Surrogate-model predictions

tungsten(110)–YB-terminated yttrium diboride (11$\bar{2}$1) interface | ML-r2SCAN+rVV10 (remark: this method has passed no lab check, and failed one on pairs that react) | W$_{sep}$: 4.48 J/m²
Ta$_{2}$Te$_{3}$(20$\bar{1}$) (C2/m)/Pd$_{7}$Se$_{4}$(100) (P2$_{1}$2$_{1}$2) | ML-r2SCAN+rVV10 | W$_{sep}$: 1.04 J/m²
lanthanum(001)–lanthanum aluminate (10$\bar{1}$4) interface | ML-r2SCAN+rVV10 (remark: this method failed a lab check: a work of adhesion's change between two substrates) | W$_{sep}$: 1.52 J/m²
calcium(110) (Fm$\bar{3}$m)/AlInN$_{2}$(110) (Pmc2$_{1}$) [wurtzite (10-10)] | ML-r2SCAN+rVV10 (remark: this method failed a lab check: work of separation) | W$_{sep}$: 2.37 J/m²
P21/c La2Si2O7(001) on Pna21 BiInO3(100) | ML-r2SCAN+rVV10 | W$_{sep}$: 1.45 J/m²
Fd-3m LaRu2(111) on Im-3m Ta(110) | ML-r2SCAN+rVV10 | W$_{sep}$: 3.14 J/m²
hafnium dodecaboride (110) (Fm$\bar{3}$m)/LuMg(110) (Pm$\bar{3}$m) | ML-r2SCAN+rVV10 | W$_{sep}$: 4.57 J/m²
cesium auride (110) (Pm$\bar{3}$m)/zinc tin arsenide (110) (I$\bar{4}$2d) | ML-r2SCAN+rVV10 | W$_{sep}$: 0.68 J/m²
LaZn$_{5}$(0001) (P6/mmm)/lanthanum gallate (110) (Pnma) | ML-r2SCAN+rVV10 (remark: this method failed a lab check: work of separation) | W$_{sep}$: 1.31 J/m²
rhodium(100) (Fm$\bar{3}$m)/niobium nitride (10$\bar{1}$1) (P$\bar{6}$m2) | ML-r2SCAN+rVV10 | W$_{sep}$: 4.77 J/m²
iridium oxide (110) (P4$_{2}$/mnm)/Cu$_{2}$MgSiS$_{4}$(110) (Pmn2$_{1}$) | ML-r2SCAN+rVV10 (remark: this method failed a lab check: work of separation) | W$_{sep}$: 1.2 J/m²
actinium(111) (Fm$\bar{3}$m)/barium titanate (100) (P4mm) | ML-r2SCAN+rVV10 (remark: this method failed a lab check: work of separation) | W$_{sep}$: 2.34 J/m²
Ta$_{3}$B$_{2}$(110) (P4/mbm)/AuSn(10$\bar{1}$1) (P6$_{3}$/mmc) | ML-r2SCAN+rVV10 | W$_{sep}$: 3.16 J/m²
cobalt(0001) (P6$_{3}$/mmc)/gallium arsenate (0001) (P3$_{1}$21) | ML-r2SCAN+rVV10 (remark: this method failed a lab check: work of separation) | W$_{sep}$: 1.63 J/m²
LuIr$_{2}$(100) (Fd$\bar{3}$m)/diyttrium carbide (0001) (R$\bar{3}$m) | ML-r2SCAN+rVV10 | W$_{sep}$: 3.26 J/m²
Fm-3m ZrO2(111) on I4/mmm Ba3In2O6(001) | ML-r2SCAN+rVV10 | W$_{sep}$: 0.9 J/m²
zinc(0001)–corundum-structured gallium oxide (0001) interface | ML-r2SCAN+rVV10 (remark: this method failed a lab check: a work of adhesion's change between two substrates) | W$_{sep}$: 1.15 J/m²
nickel nitride (0001) (P6$_{3}$22)/PrSF(001) (P4/nmm) | ML-r2SCAN+rVV10 (remark: this method failed a lab check: work of separation) | W$_{sep}$: 2.03 J/m²
F-43m AlP(110) on Pnma NaMgF3(001) | ML-r2SCAN+rVV10 | W$_{sep}$: 1.32 J/m²
titanium diselenide (0001) (P$\bar{3}$m1)/osmium(10$\bar{1}$0) (P6$_{3}$/mmc) | ML-r2SCAN+rVV10 | W$_{sep}$: 1.48 J/m²
Pm-3n V3Sb(100) on F-43m GaP(100) | ML-r2SCAN+rVV10 (remark: this method failed a lab check: work of separation) | W$_{sep}$: 3.22 J/m²
Pm-3m ScPt3(111) on P-6m2 MoC(10-10) | ML-r2SCAN+rVV10 | W$_{sep}$: 4.09 J/m²
zirconium monosilicide (010) (Cmcm)/LaGa$_{2}$(0001) (P6/mmm) | ML-r2SCAN+rVV10 | W$_{sep}$: 2.31 J/m²
Cu$_{3}$Au(100) (Pm$\bar{3}$m)/thorium monoselenide (100) (Fm$\bar{3}$m) | ML-r2SCAN+rVV10 | W$_{sep}$: 1.85 J/m²